Compound, Symmetry, System, Functional, Remark, Result
a-Ge25As19Se56, -, -, ML-r2SCAN+D3, a learned potential made the glass, formation energy -0.11 eV/atom
LaSc3FeGe6P, Fmmm, -, ML-r2SCAN meta-GGA, -, bulk modulus 90 GPa
Sc4Si6B3N15, P3, -, ML-r2SCAN meta-GGA, -, hole mass 2.04 m_e
P63/mmc Mg(0001) on Pnnm CaCl2(100), -, -, ML-r2SCAN+rVV10 with HSE06 band edges, this method failed a lab check, electron barrier 2.31 eV
Zn2ZrO4, P4_322, Zr(i) defect, "an ML model of the study of a defect (r2SCAN, against HSE06's band edges)", further charges may be stable, "defect's formation energy in mid-gap, under the growth that favours it 0.50 eV"
Ag2AlBO4, Pca2_1, "(010)-oriented surface, from the bulk band edges", ML-r2SCAN meta-GGA, -, ionization energy 5.85 eV
AgAlGeS4, I-4, (100) surface, ML-r2SCAN meta-GGA, -, surface energy 0.54 J/m2
FeAlSi, P4/nmm, (001)-oriented surface, ML-r2SCAN meta-GGA, -, work function 3.87 eV
Cr5W3O20, P1, -, ML-r2SCAN+U, -, shear modulus 47.5 GPa
amorphous Mg0.8Be0.2O1 on monolayer WS2, -, -, ML-r2SCAN with hybrid band edges, a learned potential made the glass; this method failed a lab check, electron barrier 2.94 eV
amorphous Si41Y40Al19 oxide, -, -, ML-r2SCAN+rVV10, a learned potential made the glass, density 3.74 g/cm³
tetragonal LuVO4(100)/orthorhombic Rb2PtS2(011) interface, -, -, ML-r2SCAN+rVV10 with HSE06 band edges, -, valence offset (film less substrate) -3.65 eV
Ti2CP3, Immm, -, ML-r2SCAN meta-GGA, -, bulk modulus 160 GPa
NaYAgF6·H2O, P2_1/c, -, ML-r2SCAN meta-GGA, without LO-TO splitting, highest zone-center phonon frequency 3597 cm-1
Lu5Ge3S, P6_3/mcm, (0001)-oriented surface, ML-r2SCAN meta-GGA, -, work function 3.01 eV
Ge7Si25, P1, Sb(Ge) defect, ML-r2SCAN with HSE06 band edges, further charges may be stable, transition level above valence band (+1/0) 1.04 eV